According to ML-r2SCAN meta-GGA, trigonal Gd2HfN3 (space group P-3m1) has an elastic constant (C33) of 374 GPa.
According to ML-r2SCAN meta-GGA, monoclinic Co4MoV (space group C2/m) has a transverse sound speed of 3.4 km/s.